Read every value below as a machine-learned estimate of what the stated method would give, not as a calculation or measurement. Some random noise has been added.

Next is GdSi2 on Si(110) with a substitutional Zn atom at the interface (remark: an idealized interface), where ML-estimated r2SCAN puts the best-site segregation energy (interface minus semiconductor interior) at -2.4 eV.
The ML-estimated r2SCAN+rVV10 prediction for the separation energy per unit area (after relaxation, impurity kept on the side that minimizes the energy) of the Cu(111)/HfGeO4(001) (scheelite structure) boundary decorated with C at a dose of 1.4e15 cm^-2 (remark: this method failed a lab check: a work of adhesion's change between two substrates) is 0.5 J/m2.
This section concerns Au at an interstitial site with interstitial vanadium as its nearest neighbour in polar orthorhombic HfO2, whose association energy (energy released on pairing, with all species neutral) in ML-estimated HSE06 is 2.5 eV.
The table lists the ML-estimated r2SCAN interface segregation energy (referenced to the dopant inside the semiconductor, negative if the best interface site attracts it) for the Bi-on-Si substitution at the interface of Er on Si(111) (remark: an idealized interface) as -0.7 eV.
Entry for the Li_i defect placed at the RhO2 (relaxed from COD 1538934)-on-SiGe(001) interface (remark: an idealized interface): ML-estimated r2SCAN segregation energy (final minus initial energy as the dopant leaves the semiconductor interior for the best interface site) = -1.7 eV.
